# Approximate values from a learned model for possibly hypothetical materials (not calculations)

When C5H11N3S (P21/c, monoclinic) is calculated with ML-DD-r2SCANH, the estimated Eg is 6.3 eV.